Formula & Space group & Case & Theory & Remark & Result \\
\hline
perovskite NdTiO$_3$(21$\bar{1}$) & - & - & ML-r2SCAN+U+rVV10 & 4f levels left out & ionization potential 3.3 eV \\
Na4Mn3Ti2O10 & P-1 & - & ML-r2SCAN+U & - & estimated band gap 1.1 eV \\
amorphous Ge$_{0.15}$As$_{0.29}$Te$_{0.42}$Se$_{0.14}$ & - & - & an ML model of a learned potential & - & density 5.0 g/cm³ \\
CsKBi$_2$O$_4$ & C2, monoclinic & - & ML-r2SCAN & - & shear modulus 11 GPa \\
Ba$_2$Sc$_2$(B$_2$O$_5$)(BO$_3$)$_2$ & C2/c, monoclinic & Sb-for-O substitution ($\mathrm{Sb_{O}}$) & ML-HSE06 & further charges may be stable & transition level above valence band (+1/0) 2.9 eV \\
Nb$_2$S$_5$ on a gallium nitride substrate & - & - & ML-r2SCAN with hybrid band edges & a learned potential made the glass; this method failed a lab check & electron barrier 0.8 eV \\
Ba$_4$NiB$_{14}$ & P4/mnc, tetragonal & - & ML-r2SCAN & - & bulk modulus 87 GPa \\
Ag₂UF₆ & P3̄, no. 147 & - & ML-r2SCAN+U & without LO-TO splitting & highest zone-center phonon 456 cm-1 \\
indium phosphide (001) with a MoIr overlayer & - & - & ML-r2SCAN with HSE06 band edges & this method failed a lab check & electron barrier 0.4 eV \\
LiAlC & Pnma & C vacancy & ML-DD-RSH-CAM & further charges may be stable & transition level above valence band (+1/0) 1.6 eV \\
molybdenum (110) (Im$\bar{3}$m)/xenon (111) (Fm$\bar{3}$m) & - & - & ML-r2SCAN+rVV10 & this method failed a lab check & work of separation 0.3 J/m² \\
Cu3SnS8 & R-3 & - & ML-r2SCAN+rVV10 & - & formation energy -0.2 eV/atom \\
VCu$_3$P$_2$ & P4$_2$/mcm, tetragonal & - & ML-HSE06 & - & estimated band gap 0.0 eV \\
arsenene monolayer supported on lead (110) & - & - & ML-r2SCAN+rVV10 & - & unrelaxed work of separation 0.4 J/m² \\
V3Rh on 3C-SiC(110) & - & - & ML-r2SCAN with HSE06 band edges & this method failed a lab check & electron barrier 0.4 eV \\
ordered Ga$_{0.75}$Al$_{0.25}$As & P$\bar{4}$3m, cubic & Sn-for-Ga substitution ($\mathrm{Sn_{Ga}}$) & ML-HSE06 & further charges may be stable & transition level above valence band (+1/0) 1.7 eV \\